Estimates only: a machine-learned model predicted what each named method would give, and no value below is a calculation or measurement. Some random noise has been added.

The short answer is that the ML-r2SCAN meta-GGA dopant segregation energy for an extra scandium atom between lattice sites at the boundary between Si (001) and a film of Zr3In (relaxed from COD 1539279) (remark: an idealized interface) is -2.81 eV.
Going by ML-HSE06 hybrid DFT, the E_b (energy released on pairing) for neutral pair from neutral constituents for substitutional Pt next to substitutional Ti in α-germanium should be 0.88 eV.
Density functional theory with ML-HSE06 hybrid DFT puts the binding energy (positive if they attract) (between neutral defects) for a defect pair of a Ge-site vacancy and Ca substituting for Si in zincblende Si0.5Ge0.5 (alloy in an ordered configuration) at about 2.8 eV.
The binding energy of the complex for neutral defects (> 0 is attractive) that ML-HSE06 hybrid DFT assigns to the Cl–Si complex (Cl$_{O}$–Si$_{O}$) in monoclinic zirconium dioxide is about 1.7 eV.
What does ML-HSE06 hybrid DFT give for the binding energy E_b (neutral pair from neutral constituents, > 0 is attractive) of the Zr_i-Pt_i complex in diamond-cubic Ge (Fd-3m)? 1.3 eV.
In this work, the segregation energy (best interface site versus semiconductor bulk, negative values favour pile-up) for substitutional antimony at an interface site in the ZrGe/SiGe (001) stack (remark: an idealized interface) at the ML-r2SCAN meta-GGA level is about -1.48 eV.
The relaxed film-substrate work of separation that ML-r2SCAN meta-GGA assigns to a film of V (110) on TiO2 (100) (rutile structure) with a sheet density of 4.9e14 carbon atoms per cm² at the interface (remark: not checked against measurements) is 1.8 J/m².
In ML-HSE06 hybrid DFT, the binding energy (positive if they attract) (between neutral defects) associated with the Ni–W complex (NiGe–WSi) in zincblende Si0.5Ge0.5 (an ordered alloy) is 0.9 eV.
